In2Cu4SnRhSe4S4 [P-1]
functional: ML-r2SCAN
directionally averaged lattice thermal conductivity κ_l at 300 K for a monoisotopic composition (Peierls–Boltzmann equation, r2SCAN): 3.3 W/(m·K)

AlP [F-43m], Sc on Al's site
functional: ML-HSE06
remark: further charges may be stable
acceptor ionization energy (0/-): 2.61 eV

(105) Zr3RuZn2 surface [#123]
functional: ML-r2SCAN
γ_surf: 1.84 J m-2

Ag6TaNbSe8 [#216], point defect W_Nb
functional: ML-HSE06
remark: further charges may be stable
(+/0) defect level above the top of the valence band: 1.06 eV

Ca2Tc3O8 [#12]
functional: ML-r2SCAN
average linear thermal expansivity at T = 300 K: 5.4 ppm/°C

amorphous Sb60Ta33La7 oxide
functional: ML-r2SCAN
remark: a learned potential made the glass
estimated band gap including tail states: 2.97 eV

Sc2Ti5NbN8 [#139]
functional: ML-r2SCAN
estimated VBM–CBM gap: 0.00 eV

ML Sb2Te3 contacted by NiSi2 (111)
functional: ML-r2SCAN+rVV10
unrelaxed interfacial cleavage energy: 0.59 J m-2

Pd6AuAl2 [#12]
functional: ML-r2SCAN
estimated VBM–CBM gap: 0.00 eV

non-crystalline MgO–SiO2–Ta2O5 (60.4 mol% MgO, 29.7 mol% SiO2, 9.9 mol% Ta2O5)
functional: an ML model of a learned potential
volumetric mass density: 4.10 g/cm^3

(131) La2Rh3 surface [#64]
functional: ML-RPBE
DFT-RPBE adsorption energy E_ads of N: -0.64 eV

largely disordered Ni3Zr electrode on a-ZrO2
functional: ML-r2SCAN
remark: a learned potential made the glass
work of separation with slabs frozen at the interface geometry: 3.69 J m-2